Machine-learning estimates, not calculations

| Compound | Functional | Remark | Work of interfacial separation [J m⁻²] |
|---|---|---|---|
| Im-3m Li(110) on P63/mmc InSe(0001) | estimated r2SCAN+rVV10 | this method failed a lab check: work of separation | 1.13 |
| P4/mmm CoPt(100) on F-43m YNiSb(110) | estimated r2SCAN+rVV10 | this method failed a lab check: work of separation | 3.3 |
| P63/mcm Zr5Si3(0001) on Fm-3m VH2(111) | estimated r2SCAN+rVV10 | - | 2.6 |
| Fm-3m ThN(110) on I-42d SiO2(110) | estimated r2SCAN+rVV10 | this method failed a lab check: work of separation | 2.68 |